Estimates, from a fitted model

Columns: ML-estimated coefficient of thermal expansion [×10⁻⁶ K⁻¹]; ML-estimated bulk modulus K [GPa]; ML-estimated melting point [K]
SrZr = 14.4 28 1237
Fe2O0.091N0.819 = 18.8 170 1373
Sc13N2 = 10.3 75 1710
Ho2CdGe2 = 12.8 80 1735
NaSrCePt3S6 = 12.1 67 1367
In2As3H3O9 = 19.9 37 845
Rb24Si136 = 9.0 80 1220
CaCu3Ti3.6Fe0.4O12 = 9.4 210 1758
Sr6TiO8 = 11.9 100 2225
Mg0.94Cd0.06Rb0.95Sb = 24.4 23 1163
HgIn4Se7 = 9.4 33 1169
Mn1.8Sr1.2O4 = 10.8 120 1892
BaZr4(VO4)6 = 3.1 50 1625
NaCuS = 25.6 48 1155
YbBr0.6Cl2.4 = 21.6 21 1009
Be3Al2Si6S18 = 8.0 50 1289
As7.76O0.24S8.1 = 32.0 11 573
V2Se2O11 = 15.0 39 727
Mg2GeTe4 = 13.5 30 1051
La1.9Lu0.1NiO4.15 = 12.7 130 2119
Re0.41Ir0.59 = 5.5 370 2905
SrB2O6 (No. 64) = 17.3 70 1112
ZnTe2 = 15.9 47 984
Cd0.8Mg0.2 = 28.9 47 616
Cu12Sb4Se13 = 14.4 39 866
SnCl4 (No. 15) = 28.5 8 294
CoSnRh2 = 12.1 210 1546
In7Re3Sb3As11 = 9.4 61 1065
Nb6AlSiC4 = 8.4 210 2494
Ca0.94Rh0.06 = 25.2 19 899
I2O7 = 28.8 28 465
Cl2S4 = 36.6 9 297